Machine-learning estimates for possibly hypothetical materials (not simulated directly).

## YAl$_6$Te$_2$ (yttrium aluminum telluride) in I4mm, #107
ML-DFT-r2SCAN results
ΔE$_f$: -0.3 eV atom⁻¹

## RbNa(HNO3)6(NO3)2 in R3
ML-DFT-r2SCAN results
ΔE$_f$: -0.6 eV atom⁻¹

## La$_3$Pd$_2$Ge$_3$ (lanthanum palladium germanide) in Cmcm, #63
ML-DFT-r2SCAN results
ΔE$_f$: -1.0 eV atom⁻¹

## PdMn$_4$Ti$_3$S$_4$O$_{12}$ in I4/mmm, #139
ML-r²SCAN+U results
ΔE$_f$: -2.1 eV atom⁻¹

## Y-Co-Pd compound Y$_3$CoPd in C2/m, #12
ML-DFT-r2SCAN results
ΔE$_f$: -0.3 eV atom⁻¹

## Mo$_3$MnB$_3$ (molybdenum manganese boride) in Cmcm, #63
ML-DFT-r2SCAN results
ΔE$_f$: -0.4 eV atom⁻¹

## CrSr$_2$PO$_6$ in Fm$\bar{3}$m, #225
ML-r²SCAN+U results
ΔE$_f$: -2.9 eV atom⁻¹

## Li$_3$Ni$_2$TaO$_6$ (lithium nickel tantalum oxide) in P$\bar{1}$, #2
ML-r²SCAN+U+rVV10 results
ΔE$_f$: -2.3 eV atom⁻¹